Estimated by a model fitted to DFT

2H-tungsten disulfide (space group P63/mmc), W-site Al next to W-site Y | surrogate HSE06 | binding energy (positive if they attract) (Al_W(-1) + Y_W(0) → Al_W–Y_W(-1)): 0.75 eV